# Approximate values from a learned model for possibly hypothetical materials

| Formula | Symmetry | Case | Functional | Remark | Result |
|---|---|---|---|---|---|
| TiBaGe3O9 | P-6c2 | - | ML-DFT-r2SCAN | - | hole mass 3.5 m_e |
| Pm-3m SrZrO3(100) on P63/mmc MoS2(0001) | - | - | ML-r²SCAN+rVV10 | this method failed a lab check | work of separation 0.50 J/m² |
| C11H15BF2 | P-1 | - | ML-r²SCAN+rVV10 | - | mean electron mass 4.8 electron masses |
| Pd2Au2Zn | I4/mmm | (001) surface | ML-DFT-r2SCAN | - | work function 5.02 eV |